According to ML-r2SCAN+rVV10, SrZnTe2 in Pmn21 (at 300 K) has a 100 × τ_4ph⁻¹/τ_total⁻¹ for heat-carrying modes of 13. According to ML-r2SCAN+rVV10, Bi₂Se₂O in No. 160 (300 K) has a 100 × τ_4ph⁻¹/τ_total⁻¹ for heat-carrying modes of 11.